Calculated results with some random noise added

tetragonal O3SrTi, Cl diffusing interstitially, q=-1; approximate DFT-r2SCAN; ΔE_m for 3D migration: 1.74 eV
Ge (space group Fd-3m), As migration by the interstitial mechanism, diamond-cubic, charge 0, unpaired electrons: 1; approximate DFT-r2SCAN; ΔE_m for 3D migration: 0.8 eV
monoclinic O2Zr, V_Zr-mediated In_Zr diffusion, q=-5; approximate DFT-HSE06 (remark: The guest and the vacancy have formal charges of one sign, so they may repel, and be kept together only by the definition); migration barrier along [0 0 1]: 1.82 eV
tetragonal OSn, Pd diffusing interstitially, q=0; approximate DFT-r2SCAN; 2D migration barrier in the (0 0 1) plane: 0.28 eV